crystal; symmetry; theory; G [GPa]
SbAsP; P-31m, no. 162; ML-r2SCAN+rVV10; 21